Estimates, from a fitted model

# ML-estimated refractive index n; ML-estimated formation energy [eV/atom]
Br$_2$O$_7$ | 1.8 0.10
CuGaSiO₄(OH) | 1.8 -2.05
ReH$_4$PO$_4$ | 1.7 -1.31
BaSb$_2$(HO$_2$)$_4$ | 1.8 -1.69
Pb$_2$Al$_3$BiO$_8$ | 2.1 -2.33
HoTeF | 2.6 -2.82
CaCd$_2$H$_8$N$_2$Cl$_8$ | 1.7 -1.10
Na$_6$Mg$_2$Ba$_{0.6}$C$_{3.4}$SO$_{16}$ | 1.5 -2.19
K$_{13}$P$_4$N$_{10}$Cl$_3$ | 1.7 -0.98
P$_2$Fe$_3$Zr$_3$O$_{12}$ | 2.0 -2.71
Y$_4$Ti$_3$O$_{12}$ | 2.3 -3.69
Na$_3$MnNbCO$_7$ (#11) | 1.8 -2.25
Sm2Mg2Ti3Se2O9 | 2.4 -3.12
IBr$_3$ | 2.5 -0.16
RbI$_{0.7}$Br$_{0.3}$ | 1.6 -1.80
CdSb$_2$S$_4$ | 3.0 -0.41
titanium orthosilicate (TiSiO$_4$) | 2.0 -3.20
YTi$_2$HO$_6$ | 2.2 -3.15
Sc0.16In1.84O3 | 2.1 -2.06
O$_4$Sc$_2$Sr | 2.0 -3.73
Zn$_{0.91}$Mg$_{0.04}$Mn$_{0.03}$Fe$_{0.04}$Al$_{1.69}$Ga$_{0.3}$O$_4$ | 1.8 -2.92
CsIrO5P | 1.8 -1.90
CdH4Br3N | 1.8 -0.70
Zn(ON)$_2$ | 1.7 -0.52